Output of a DFT surrogate for real and hypothetical materials (not first-principles results):

ML-r2SCAN+rVV10 gives the (01-13) surface of Ge2Sb2Se5 [P-3m1] (from the bulk band edges) an ionisation energy of 4.51 eV.